## magnesium heptaboride (011) [Imma] with a palladium monotelluride (0001) [P6₃/mmc] overlayer
ML-r2SCAN+rVV10 with HSE06 band edges results
remark: this method failed a lab check
electron injection barrier: 1.37 eV

## bismuth telluride (0001) [R3̄m] with a Zr₃Te(100) [I4̄] overlayer
ML-r2SCAN+rVV10 with HSE06 band edges results
remark: this method failed a lab check
electron injection barrier: -0.47 eV

## P-3m1 PtSe2(0001) on F-43m BP(110)
ML-r2SCAN+rVV10 with HSE06 band edges results
remark: this method failed a lab check
electron injection barrier: 1.03 eV

## tin monoxide (001) [P4/nmm] with a FeNi₃(100) [Pm3̄m] overlayer
ML-r2SCAN+rVV10 with HSE06 band edges results
remark: this method failed a lab check
electron injection barrier: -0.10 eV

## potassium magnesium fluoride (100) [Pm3̄m] with a holmium arsenide (100) [Fm3̄m] overlayer
ML-r2SCAN+rVV10 with HSE06 band edges results
remark: this method failed a lab check; 4f levels left out
electron injection barrier: 3.07 eV

## P213 CoSi(100) on Ia-3 Y2O3(110)
ML-r2SCAN+rVV10 with HSE06 band edges results
remark: this method failed a lab check
electron injection barrier: 2.03 eV

## magnesium heptaboride (011) [Imma] with a titanium disilicide (111) [Fddd] overlayer
ML-r2SCAN+rVV10 with HSE06 band edges results
remark: this method failed a lab check
electron injection barrier: 0.98 eV

## Pmmn Cu3Al(100) on Pnma CuSbS2(001)
ML-r2SCAN+rVV10 with HSE06 band edges results
remark: this method failed a lab check
electron injection barrier: 0.58 eV

## Fm-3m Co2FeAl(100) on Pnma LaFeO3(110)
ML-r2SCAN+rVV10 with HSE06 band edges results
remark: this method failed a lab check
electron injection barrier: 1.46 eV

## HgCdTe₂(100) [P4̄m2] [zincblende (110)] with a dimolybdenum nitride (001) [I4₁/amd] overlayer
ML-r2SCAN+rVV10 with HSE06 band edges results
remark: this method failed a lab check
electron injection barrier: -0.32 eV

## zirconium trisulfide (001) [P2₁/m] with a Ti₂GaN(0001) [P6₃/mmc] overlayer
ML-r2SCAN+rVV10 with HSE06 band edges results
remark: this method failed a lab check
electron injection barrier: -0.05 eV

## beryllium oxide (0001)A [P6₃mc] with a LaRu₂(111) [Fd3̄m] overlayer
ML-r2SCAN+rVV10 with HSE06 band edges results
remark: this method failed a lab check
electron injection barrier: 4.69 eV

## lead sulfide (100) [Fm3̄m] with a zirconium digermanide (010) [Cmcm] overlayer
ML-r2SCAN+rVV10 with HSE06 band edges results
remark: this method failed a lab check
electron injection barrier: -0.26 eV

## lithium peroxide (0001) [P6₃/mmc] with a copper(110) [Fm3̄m] overlayer
ML-r2SCAN+rVV10 with HSE06 band edges results
remark: this method failed a lab check
electron injection barrier: 3.19 eV

## Pm-3m SrTl(100) on Cmc21 Mg2PN3(100)
ML-r2SCAN+rVV10 with HSE06 band edges results
remark: this method failed a lab check
electron injection barrier: 3.31 eV

## magnesium sulfide (100) [Fm3̄m] with a thorium monotelluride (100) [Pm3̄m] overlayer
ML-r2SCAN+rVV10 with HSE06 band edges results
remark: this method failed a lab check
electron injection barrier: 0.32 eV